Calculated results with some random noise added

approximate hybrid DFT (HSE06) gives Nb on Zr's site next to a vacancy of Zr in monoclinic ZrO2 (P21/c) (remark: the host may rearrange around Nb_Zr–v_Zr(+1); the host may rearrange around v_Zr(0); v_Zr can rearrange into a lower defect) a pairing energy (Nb_Zr¹⁺ + V_Zr⁰ -> (Nb_Zr-V_Zr)¹⁺, positive means attraction) of 0.1 eV.
approximate hybrid DFT (HSE06) gives a vacancy of Ge next to interstitial H in rutile GeO2 (P42/mnm) (remark: the host may rearrange around v_Ge–H_i(0); v_Ge–H_i can rearrange into a lower defect; v_Ge(0) can rearrange into a lower defect; the host may rearrange around v_Ge(0); v_Ge can rearrange into a lower defect) a pairing energy (neutral pair from neutral constituents, positive means attraction) of 4.6 eV.